Every entry in this file is a machine-learned estimate of what the listed functional would return, not a calculated or measured result. Some random noise has been added.

The predicted relaxed work of separation (cost per unit area of detaching the film, with the impurity on the more favourable face) for platinum (111) on O-ended PtCoO₂ (0001) with B at a dose of 6.3e14 cm^-2 trapped beneath the film (remark: not checked against measurements), using surrogate r²SCAN, is 2.6 J/m2.
The surrogate r²SCAN+rVV10 relaxed work of separation (impurity left on the energetically preferred surface) for an overlayer of rhenium (0001) on palladium monosilicide (011) with a sheet density of 8.9e14 F atoms per cm² at the buried interface (remark: this method has passed no lab check, and failed one on pairs that react) is about 0.9 J/m2.
At the surrogate r²SCAN level, the relaxed work of separation (cost per unit area of detaching the film, with the impurity on the more favourable face) for palladium silicide (10-11) coated with bismuth (0001), with 7.0 S atoms per square nanometre at the boundary (remark: not checked against measurements) is about 0.1 J/m2.
In the case of the interface between indium (101) and Nb-ended niobium diboride (0001) containing S impurities at 1.1e15 cm⁻² (remark: not checked against measurements), the work of separation (relaxed separated slabs minus the joined interface, per unit area, with the impurity on its preferred side) from surrogate r²SCAN is 0.6 J/m2.
The surrogate r²SCAN value of the relaxed adhesion energy (work per area to split the interface, minimized over which surface keeps the impurity) for a film of molybdenum (110) on tetragonal zirconia-structured hafnium oxide (101) with 5.9e14 atoms/cm² of Al at the interface (remark: not checked against measurements) is about 1.1 J/m2.
The relaxed film-substrate work of separation that surrogate r²SCAN assigns to nickel (111) bonded to bismuth oxide (-101) with an amount of Al equivalent to 1/2 ML in between (remark: not checked against measurements) is about 1.9 J/m2.
In the surrogate r²SCAN+rVV10 description of rhenium (0001) on magnesium tungstate (-111) with a sheet density of 1.2e15 F atoms per cm² between them (remark: this method failed a lab check: a work of adhesion's change between two substrates), the work of separation (relaxed separated slabs minus the joined interface, per unit area, with the impurity on its preferred side) is about 0.5 J/m2.
Property: interfacial work of separation (both surfaces relaxed, impurity retained by the one that binds it more strongly); system: a layer of rhodium (001) on a substrate of iridium oxide (100) with 1/3 ML of C sandwiched between them (remark: not checked against measurements); surrogate r²SCAN value: about 1.7 J/m2.
[surrogate r²SCAN] The relaxed work of adhesion for lanthanum oxybromide (001) coated with nickel (111), with 3/4 ML of P at the boundary (remark: not checked against measurements) is 0.1 J/m2.
Our surrogate r²SCAN estimate of the impurity-modified work of separation for the interface between gold (111) and barium sulfate (100) containing 12.1 atoms of B per square nanometre (remark: not checked against measurements) is 0.5 J/m2.
Surrogate r²SCAN+rVV10 interfacial work of separation for rhodium (111) on lanthanum phosphate (010) with 8.1 atoms of S per square nanometre between them (remark: this method failed a lab check: a work of adhesion's change between two substrates): about 0.4 J/m2.
The surrogate r²SCAN+rVV10 result for the relaxed separation work of yttrium (0001) on tantalum hemicarbide (01-11) with Cl at a dose of 7.2e14 cm^-2 between them (remark: this method has passed no lab check, and failed one on pairs that react) is about 0.7 J/m2.
The surrogate r²SCAN+rVV10 value of the impurity-modified work of separation for the interface between tantalum (110) and β-gallia-structured alumina (100) containing 0.44 ML of N (remark: this method failed a lab check: a work of adhesion's change between two substrates) is 0.8 J/m2.
The work of separation that surrogate r²SCAN assigns to gold (111) on O-ended PdCoO₂ (0001) with F at a coverage of 0.43 ML between them (remark: not checked against measurements) is 0.1 J/m2.
